Within ML-r2SCAN with hybrid band edges, amorphous Ta0.7B0.3O2.2 on Si (remark: a learned potential made the glass; this method failed a lab check) is found to have a conduction band discontinuity (Ta₀.₇B₀.₃O₂.₂ relative to Si) of 0.72 eV.
an a-Tb₀.₉Be₀.₁O₁.₄₅/Ge gate stack was studied in ML-r2SCAN with hybrid band edges (remark: a learned potential made the glass; this method failed a lab check; 4f levels left out), where its conduction band discontinuity (Tb₀.₉Be₀.₁O₁.₄₅ relative to Ge) equals 2.55 eV.
an a-Y₀.₈Sr₀.₂O₁.₄/4H-SiC gate stack was studied in ML-r2SCAN with hybrid band edges (remark: a learned potential made the glass; this method failed a lab check), where its conduction band discontinuity (Y₀.₈Sr₀.₂O₁.₄ relative to 4H-SiC) equals -0.24 eV.
amorphous B0.6Dy0.4O1.5 on 4H-SiC was studied in ML-r2SCAN with hybrid band edges (remark: a learned potential made the glass; this method failed a lab check; 4f levels left out), where its conduction band discontinuity (B₀.₆Dy₀.₄O₁.₅ relative to 4H-SiC) equals 1.69 eV.
Within ML-r2SCAN with hybrid band edges, an a-Be₀.₆Ti₀.₄O₁.₄/4H-SiC gate stack (remark: a learned potential made the glass; this method failed a lab check) is found to have a conduction band discontinuity (Be₀.₆Ti₀.₄O₁.₄ relative to 4H-SiC) of -0.03 eV.
an a-Al₀.₅Ga₀.₅O₀.₉₁N₀.₃₉/ML WSe₂ gate stack was studied in ML-r2SCAN with hybrid band edges (remark: a learned potential made the glass; this method failed a lab check), where its conduction band discontinuity (Al₀.₅Ga₀.₅O₀.₉₁N₀.₃₉ relative to WSe₂) equals 0.22 eV.
Within ML-r2SCAN with hybrid band edges, amorphous Tm0.7B0.3O0.91N0.39 on SiGe3 (remark: a learned potential made the glass; this method failed a lab check; 4f levels left out) is found to have a conduction band discontinuity (Tm₀.₇B₀.₃O₀.₉₁N₀.₃₉ relative to SiGe₃) of 2.26 eV.
an a-Mg₀.₅B₀.₅O₁.₅Tm₀.₁₇/4H-SiC gate stack was studied in ML-r2SCAN with hybrid band edges (remark: a learned potential made the glass; this method failed a lab check; 4f levels left out), where its conduction band discontinuity (Mg₀.₅B₀.₅O₁.₅Tm₀.₁₇ relative to 4H-SiC) equals 1.31 eV.
Within ML-r2SCAN with hybrid band edges, amorphous Be0.8Ti0.2O1.2 on Si (remark: a learned potential made the glass; this method failed a lab check) is found to have a conduction band discontinuity (Be₀.₈Ti₀.₂O₁.₂ relative to Si) of 1.10 eV.
an a-Si₀.₉Mg₀.₁O₁.₁₆N₀.₅/Ga₂AsP gate stack was studied in ML-r2SCAN with hybrid band edges (remark: a learned potential made the glass; this method failed a lab check), where its conduction band discontinuity (Si₀.₉Mg₀.₁O₁.₁₆N₀.₅ relative to Ga₂AsP) equals 2.84 eV.
Within ML-r2SCAN with hybrid band edges, an a-AlScO₃/Si gate stack (remark: a learned potential made the glass; this method failed a lab check) is found to have a conduction band discontinuity (AlScO₃ relative to Si) of 1.68 eV.
Within ML-r2SCAN with hybrid band edges, an a-BeO₀.₆₁N₀.₂₆/4H-SiC gate stack (remark: a learned potential made the glass; this method failed a lab check) is found to have a conduction band discontinuity (Be₁O₀.₆₁N₀.₂₆ relative to 4H-SiC) of 1.76 eV.
an a-Ta₀.₈Nb₀.₂O₂.₅/InSb gate stack was studied in ML-r2SCAN with hybrid band edges (remark: a learned potential made the glass; this method failed a lab check), where its conduction band discontinuity (Ta₀.₈Nb₀.₂O₂.₅ relative to InSb) equals 2.12 eV.
an a-Ti₀.₆Sc₀.₄O₁.₈/GaN gate stack was studied in ML-r2SCAN with hybrid band edges (remark: a learned potential made the glass; this method failed a lab check), where its conduction band discontinuity (Ti₀.₆Sc₀.₄O₁.₈ relative to GaN) equals 0.90 eV.
Within ML-r2SCAN with hybrid band edges, an a-Ba₀.₇Sc₀.₃O₁.₁₅/4H-SiC gate stack (remark: a learned potential made the glass; this method failed a lab check) is found to have a conduction band discontinuity (Ba₀.₇Sc₀.₃O₁.₁₅ relative to 4H-SiC) of -0.06 eV.
an a-Ga₀.₇Hf₀.₃O₁.₆₅/GaN gate stack was studied in ML-r2SCAN with hybrid band edges (remark: a learned potential made the glass; this method failed a lab check), where its conduction band discontinuity (Ga₀.₇Hf₀.₃O₁.₆₅ relative to GaN) equals 0.92 eV.